ML-HSE06, on the structure from r2SCAN predicts that NbVBi2O8 [P3] has a high-frequency dielectric constant (HSE06) of 5.58.